| Crystal | Symmetry | Method | Bulk modulus [GPa] |
|---|---|---|---|
| Dy2Pd2Ga | C2/c | ML-r2SCAN | 100 |
| monoclinic ordered VGa0.25Al0.75 | C2/m | ML-r2SCAN | 118 |
| trigonal SrCoIO6 | P312 | ML-r2SCAN | 111 |
| monoclinic Si2TeS2 | Cc | ML-r2SCAN+rVV10 | 11 |
| monoclinic In2GaAs2Ru | Cm | ML-r2SCAN | 79 |
| Mg17RhAl11 | Cm | ML-r2SCAN | 57 |
| tetragonal Ni7Ge4PdPt4 | P4/m | ML-r2SCAN+rVV10 | 224 |
| Ni2GaSi | Amm2 | ML-r2SCAN | 170 |
| NiCu4Zn | Cmmm | ML-r2SCAN | 165 |
| monoclinic Nb11Cu18Si26Ru18 | C2 | ML-r2SCAN | 209 |
| HfTiAu | P4/nmm | ML-r2SCAN | 142 |
| monoclinic As14H9AuS7N6 | C2/c | ML-r2SCAN+rVV10 | 17 |
| Zr3O3N2 | P-1 | ML-PBEsol | 178 |
| Mg3Al2As4 | Pn-3 | ML-r2SCAN | 60 |
| triclinic K6CuSi2O8 | P-1 | ML-r2SCAN | 44 |
| trigonal CoGaO3 | P-3m1 | ML-r2SCAN+rVV10 | 214 |